At the ML-r²SCAN level, Y$_{2}$HfTe$_{5}$ (yttrium hafnium telluride) (Pnma) (calculated at 300 K) shows a median τ$_{ph}$ (heat carriers) of 13 ps.
According to ML-r2SCAN+rVV10 shifted to the HSE06 gap, C26H20Pa4O18Tb2 (P-1) (remark: 4f levels left out) has a predicted absorption onset relative to the band gap of 0.09 eV.
At the ML-r2SCAN+rVV10 level, BaAl2Se4 (P4/nbm) shows a predicted direct-gap volume deformation potential a$_{V}$ of -0.1 eV.
According to ML-r²SCAN, Ga$_{6}$Zn$_{4}$O$_{12}$S (I$\bar{4}$3m) has a max. energy harvesting FoM of 0.2 GPa.
At the ML-r²SCAN level, SiWAg$_{2}$ (Fm$\bar{3}$m) shows an absorption cross section per particle volume (C$_{abs}$/V) for a small sphere immersed in water, 700 to 1350 nm of 4.8 μm²/μm³.
At the ML-r²SCAN level, the Ni-Pd-Ta compound Ni$_{3}$PdTa$_{4}$ (P4/mmm) shows a resistivity–mean free path product (ρλ) of 9 ×10⁻¹⁶ Ω m².
According to ML-r²SCAN, Y16In12Cu3Sb2Au (I4mm) has an intensity reflection coefficient at 650 nm of 53 %.
According to ML-r²SCAN, La$_{3}$Ga$_{2}$W$_{2}$N$_{9}$ (lanthanum gallium tungsten nitride) (C2) has a density of states effective mass for electrons of 2.3 m_e.